ML estimates (not first-principles results):

At the ML-r²SCAN level, an iron-for-gallium substitution (FeGa) in gallium mononitride in P63mc, no. 186 (remark: further charges may be stable) shows a transition level above valence band (0/-1) of 3.0 eV.

According to ML-r2SCAN+rVV10 with HSE06 band edges, a potassium-for-barium substitution (KBa) in BaScAuSeS2 in Cmcm, no. 63 (remark: further charges may be stable) has a transition level above valence band (0/-1) of 0.0 eV.

According to ML-HSE, Ta on Ti's site in MgTiO3 in R-3 (remark: further charges may be stable) has a transition level above valence band (0/-1) of 4.9 eV.

At the ML-HSE level, an antimony-for-germanium substitution (SbGe) in silver gallium germanium sulfide in I-4, no. 82 (remark: further charges may be stable) shows a transition level above valence band (0/-1) of 1.8 eV.

According to ML-HSE, an aluminum-for-silicon substitution (AlSi) in chalcopyrite CdSiSb2 (remark: further charges may be stable) has a transition level above valence band (0/-1) of 0.0 eV.

At the ML-DD-RSH-CAM level, an iridium-for-germanium substitution (IrGe) in germanium(IV) selenide in P21/c, no. 14 (remark: further charges may be stable) shows a transition level above valence band (0/-1) of 1.9 eV.

According to ML-r2SCAN+rVV10 with HSE06 band edges, a fluorine vacancy defect (VF) in CaHg2F6 in P-62m, no. 189 (remark: further charges may be stable) has a transition level above valence band (0/-1) of 3.5 eV.

At the ML-HSE level, the niobium self-interstitial (Nb_i) in fergusonite neodymium orthoniobate (remark: further charges may be stable; 4f levels left out) shows a transition level above valence band (0/-1) of 4.4 eV.